Machine-learning estimates, not calculations

ML-estimated r2SCAN gives N_int in the +2 charge state in SiC (4H) a diffusion barrier of 2.17 eV.
surrogate r2SCAN gives the +4 state of mobile interstitial Fe in Al2O3 [R-3c] (corundum) a migration barrier of 4.25 eV.
estimated r2SCAN gives the Cl_O–V_O complex [+1] in bixbyite In2O3 an activation energy for migration of 2.69 eV.
ML-estimated r2SCAN gives the 0 state of interstitially diffusing Fe in ZrO2 [P42/nmc] (tetragonal) an activation energy for migration of 1.46 eV.
estimated HSE06 gives C substituting As and migrating via a As vacancy with charge +2 in GaAs (zinc-blende) a kinetic barrier to long-range diffusion of 2.35 eV.
ML-predicted r2SCAN gives migration of interstitial argon in Cu2O [Pn-3m] (cuprite, charge 0) an activation energy for migration of 0.33 eV.
surrogate HSE06 predicts that vacancy-assisted Sn on Ga sites (with V_Ga) [+2] in zinc-blende GaSb has a diffusion barrier of 1.95 eV.